# Machine-learning estimates for real and hypothetical materials (not simulated directly)

Q: What does ML-r2SCAN+rVV10 shifted to the HSE06 gap give for the rubidium scandium neptunium sulfide Rb3Sc3NpS8 [R-3m]?
A: The estimated blueshift of the absorption onset from the bandgap is 0.27 eV.